# Machine-learning estimates for real and hypothetical materials

Y2C3N6 [C2/m, no. 12], substitutional In on the Y site by ML-r2SCAN with HSE06 band edges (remark: further charges may be stable) → acceptor ionization energy (0/-) 2.83 eV
Al11O15N [P1, no. 1], Al on the N site by ML-HSE06 (remark: further charges may be stable) → acceptor ionization energy (0/-) 5.78 eV
GaMg2AgO4 [I-42m, no. 121], substitutional Li on the Mg site by ML-r2SCAN with HSE06 band edges (remark: further charges may be stable) → acceptor ionization energy (0/-) 1.42 eV
Ni2NaKO4 [C2/m, no. 12], substitutional Ba on the K site by ML-r2SCAN with HSE06 band edges (remark: further charges may be stable) → acceptor ionization energy (0/-) 2.30 eV